## (100) Al2Si2O7 surface (space group P2_1/c), from the bulk band edges
ML-r2SCAN results
ionization potential: 9.3 eV

## (100) magnesium hexafluorotitanate surface (space group P-1), from the bulk band edges
ML-r2SCAN results
ionization potential: 10.8 eV

## Ag2Mo2O7 (space group P-1), (011) surface, from the bulk band edges
ML-HSE06 results
ionization potential: 7.2 eV

## (11-2) SrTi(AsO4)2 surface (space group C2/m), from the bulk band edges
ML-HSE06 results
ionization potential: 8.9 eV

## (20-1) Dy2Se4O11 surface (space group C2/c), from the bulk band edges
ML-r2SCAN results
remark: 4f levels left out
ionization potential: 6.9 eV

## (11-1) copper pyrophosphate surface (space group C2/c), from the bulk band edges
ML-HSE06 results
ionization potential: 8.9 eV

## (001) RbHg3Br7 surface (space group C2/m), from the bulk band edges
ML-HSE06 results
ionization potential: 7.0 eV

## (001) GeNbO4 surface (space group P-1), from the bulk band edges
ML-HSE06 results
ionization potential: 7.0 eV

## (0001) MgMo6O12 surface (space group R-3), from the bulk band edges
ML-r2SCAN results
ionization potential: 5.7 eV

## C16H14N2O3S (space group P-1), (110) surface, from the bulk band edges
ML-r2SCAN results
ionization potential: 5.6 eV

## KRbSb4S7 (space group C2), (011) surface, from the bulk band edges
ML-r2SCAN results
ionization potential: 4.9 eV

## Ba2Cu2P2Te2O13 (space group C2/c), (20-1) surface, from the bulk band edges
ML-HSE06 results
ionization potential: 6.9 eV

## (111) Zr2SnO5 surface (space group P2_1/m), from the bulk band edges
ML-HSE06 results
ionization potential: 5.7 eV

## C10H13O11Pr (space group P-1), (001) surface, from the bulk band edges
ML-HSE06 results
remark: 4f levels left out
ionization potential: 6.8 eV

## Hg(IO3)2 (space group P21/c), (102) surface, from the bulk band edges
ML-HSE06 results
ionization potential: 7.9 eV

## (10-10) BaSn(PO4)2 surface (space group P-3), from the bulk band edges
ML-HSE06 results
ionization potential: 9.5 eV

## CuSiF6·4H2O (space group P21/c), (111) surface, from the bulk band edges
ML-r2SCAN+rVV10 results
ionization potential: 6.9 eV

## (01-1) SrGe2Ti2O8 surface (space group P-1), from the bulk band edges
ML-r2SCAN results
ionization potential: 5.9 eV

## (10-1) PbMg16Ti7O32 surface (space group C2), from the bulk band edges
ML-HSE06 results
ionization potential: 7.4 eV

## (113) MnAlSi surface (space group P4/mmm), from the bulk band edges
ML-HSE06 results
ionization potential: 4.9 eV

## (10-12) potassium hexafluorosilicate surface (space group P-3m1), from the bulk band edges
ML-r2SCAN results
ionization potential: 9.3 eV

## (100) BaCu2S2 surface (space group I4_1/amd), from the bulk band edges
ML-HSE06 results
ionization potential: 4.8 eV

## (11-1) Al2SnO4 surface (space group Cm), from the bulk band edges
ML-r2SCAN results
ionization potential: 6.3 eV

## (100) CaGaO2 surface (space group Pna2_1), from the bulk band edges
ML-r2SCAN results
ionization potential: 4.0 eV